ordered In0.5Ga0.5Te in Pbca, gallium interstitial (Ga_i), at the allowed chemical potentials that minimize its formation energy by ML-r²SCAN+rVV10 with HSE06 band edges (remark: further charges may be stable) -> defect formation energy at mid-gap 1.21 eV
CdCu2GeSe2S2 in C2, lithium replacing cadmium (LiCd), at the allowed chemical potentials that minimize its formation energy by ML-r²SCAN with HSE06 band edges (remark: further charges may be stable) -> defect formation energy at mid-gap 0.16 eV